Note: every value here is a machine-learned estimate of the named method's result; none was calculated or measured. Some random noise has been added.

Evaluating the complex binding energy (sum of the two neutral formation energies minus that of the neutral pair) for substitutional Pd on the Al site and the F_i defect in adjacent positions in the α-Al2O3 lattice with ML-HSE06 gives 1.77 eV.
According to ML-HSE06, the pair binding energy (energy of the isolated neutral defects minus that of the neutral pair) for quartz-type GeO2 containing interstitial Cu and the Pt_Ge substitutional defect as nearest neighbours equals 3.8 eV.
The ML-HSE06 functional places the defect-defect binding energy for a pair of adjacent defects in SiC (F-43m) comprising a vacancy on the Si sublattice and Na at an interstitial site (remark: all defects neutral) at 6.6 eV.
Q: What is the ML-HSE06 binding energy (drop in energy from two distant neutral defects to one neutral pair) for a pair of adjacent defects in InP (F-43m) comprising a single Pt interstitial and Sb substituting for P? A: 0.5 eV.
We report the ML-HSE06 binding energy (separated minus paired, all defects neutral) for Mo at a site normally held by Ga paired with Na substituting for Ga at nearest-neighbour distance in zinc-blende GaAs as 1.38 eV.
In ML-HSE06, the pair binding energy (neutral charge states, negative if unbound) associated with a defect pair in MgO with As on the Mg sublattice next to Bi occupying one O site is 5.5 eV.
With ML-HSE06, the neutral complex binding energy for Sc on the Si sublattice and a vacancy left by a missing O atom in adjacent positions in the Si2N2O lattice is about 2.92 eV.
